Machine-learning estimates, not calculations

According to ML-predicted r²SCAN+rVV10, a monoclinic SrBiO₃(010)/hexagonal molybdenum ditelluride (0001) stack has a work of separation (WoS) of 0.45 J/m2. At the ML-predicted r²SCAN+rVV10 level, a hexagonal AuSn(101̄1)/β-TeO₃(101̄1) stack (remark: this method failed a lab check: work of separation) shows a work of separation (WoS) of 2.54 J/m2. According to ML-predicted r²SCAN+rVV10, Pm-3m ZrRh3(110) on Pm-3m ScAl3(100) has a work of separation (WoS) of 5.21 J/m2. According to ML-predicted r²SCAN+rVV10, a tetragonal copper cadmium germanium selenide (001)/tetragonal InGaP₂(001) [zincblende (100)] stack has a work of separation (WoS) of 1.18 J/m2.